Properties predicted by machine learning for materials that may not exist (not first-principles results):

Q: What does ML-r2SCAN with HSE06 band edges give for TiPt8 deposited on 3C-SiC(110) (remark: this method failed a lab check)?
A: The n-type barrier height is 0.65 eV.

Q: What does ML-r2SCAN with HSE06 band edges give for TaNi2 deposited on BAs(110) (remark: this method failed a lab check)?
A: The n-type barrier height is 1.45 eV.

Task: estimate the ML-r2SCAN with HSE06 band edges result for Er5Si3 deposited on Ge(111) (remark: this method failed a lab check; 4f levels left out).
Answer: n-type barrier height 0.39 eV

Q: What does ML-r2SCAN with HSE06 band edges give for NiAs deposited on SiGe(110) (remark: this method failed a lab check)?
A: The n-type barrier height is 0.69 eV.

Task: estimate the ML-r2SCAN with HSE06 band edges result for SrVO3 deposited on c-BN(001) (remark: this method failed a lab check).
Answer: n-type barrier height 4.17 eV

Q: What does ML-r2SCAN with HSE06 band edges give for YB12 on Ge(001) (remark: this method failed a lab check)?
A: The n-type barrier height is 0.49 eV.

Task: estimate the ML-r2SCAN with HSE06 band edges result for ScIn3 on Si(001) (remark: this method failed a lab check).
Answer: n-type barrier height 0.11 eV

Task: estimate the ML-r2SCAN with HSE06 band edges result for La deposited on AlN(10-10) (remark: this method failed a lab check).
Answer: n-type barrier height 2.46 eV

Q: What does ML-r2SCAN with HSE06 band edges give for PdSb deposited on ZnO(0001) (remark: this method failed a lab check)?
A: The n-type barrier height is -0.25 eV.

Task: estimate the ML-r2SCAN with HSE06 band edges result for YTe deposited on Ge(001) (remark: this method failed a lab check).
Answer: n-type barrier height 0.45 eV

Task: estimate the ML-r2SCAN with HSE06 band edges result for ScNi2Ga on N-terminated diamond(001) (remark: this method failed a lab check).
Answer: n-type barrier height 3.43 eV

Q: What does ML-r2SCAN with HSE06 band edges give for CuS deposited on GaP(001) (remark: this method failed a lab check)?
A: The n-type barrier height is 1.27 eV.